# Neural-network predictions for real and hypothetical materials

According to ML-r2SCAN meta-GGA, Au at infinite dilution in Mn (space group I-43m) has a heat of solution from its element of -0.39 eV.
According to ML-r²SCAN+rVV10, Ti at infinite dilution in Bi (space group R-3m) has a heat of solution from its element of 1.36 eV.
At the ML-r2SCAN meta-GGA level, Ga at infinite dilution in Hf (space group P6/mmm) shows a heat of solution from its element of -0.55 eV.
At the ML-r2SCAN meta-GGA level, Sn at infinite dilution in fcc Rh shows a heat of solution from its element of -0.70 eV.
At the ML-r2SCAN meta-GGA level, Te at infinite dilution in body-centered cubic Pt shows a heat of solution from its element of 0.65 eV.
At the ML-r2SCAN meta-GGA level, Au at infinite dilution in body-centered cubic W shows a heat of solution from its element of 2.01 eV.
According to ML-r2SCAN meta-GGA, Bi at infinite dilution in fcc Ni has a heat of solution from its element of 1.80 eV.